Formula  Symmetry  Case  Functional  Surface energy [J m⁻²]
Tl2SiTe3  Pnma  (010) surface  ML-r2SCAN  0.13
(100)-oriented monoclinic Ga$_2$Mg$_2$O$_5$ surface  C2  -  ML-r2SCAN  1.24
(10$\bar{1}$1)-oriented hexagonal B$_8$Ho$_2$ScSr surface  P6/mmm  -  ML-PBEsol  1.86
La3GaSe6  Cmc21  (110) surface  ML-r²SCAN+rVV10  0.62